Properties predicted by machine learning for materials that may not exist (not calculations).

Calculations on Zr3Ir8In (R3m) with ML-r²SCAN yield a cohesive energy of 6.98 eV/atom.
With ML-r²SCAN, we obtain for Hf18Al4FeCo (Imm2, #44) a cohesive energy of 5.96 eV/atom.
With ML-r²SCAN, we obtain for Y5NiGe4 (P4/mmm) a cohesive energy of 4.90 eV/atom.
Calculations on CuCr5S8 (F-43m, #216) with ML-r²SCAN yield a cohesive energy of 4.18 eV/atom.
Calculations on Pd3Tl3Si2 (R-3m, #166) with ML-r²SCAN+rVV10 yield a cohesive energy of 3.91 eV/atom.
With ML-r²SCAN+rVV10, we obtain for N29H4 (P-1, #2) a cohesive energy of 3.91 eV/atom.
Calculations on Cs4Na3CaAsTe3 (P21/c) with ML-r²SCAN+rVV10 yield a cohesive energy of 2.78 eV/atom.
With ML-r²SCAN, we obtain for ZnSc3(GaO3)4 (R32, #155) a cohesive energy of 5.49 eV/atom.
Calculations on Ge2CrPd9 (P4/mmm) with ML-r²SCAN yield a cohesive energy of 4.28 eV/atom.
Calculations on Fe2Mo4Pt9Rh2 (Pmm2, #25) with ML-r²SCAN yield a cohesive energy of 5.86 eV/atom.
Calculations on VGa2Cu (P4/mmm, #123) with ML-r²SCAN yield a cohesive energy of 3.76 eV/atom.
With ML-r²SCAN, we obtain for Mn2ZrO6 (P4_2/mnm, #136) a cohesive energy of 5.77 eV/atom.
With ML-r²SCAN+rVV10, we obtain for Sb2AuF8 (C2/m, #12) a cohesive energy of 3.62 eV/atom.
Calculations on HgGa5Te8 (C2, #5) with ML-r²SCAN+rVV10 yield a cohesive energy of 2.87 eV/atom.
With ML-r²SCAN, we obtain for Y3CP (Cmcm) a cohesive energy of 5.64 eV/atom.
With ML-r²SCAN, we obtain for Mg3AgTi2 (P-3m1, #164) a cohesive energy of 2.91 eV/atom.